Learned estimates of DFT results for materials that may not exist (not calculations).

SrZnCo17 (R3m) by ML-r²SCAN → minimum plasma frequency 3.63 eV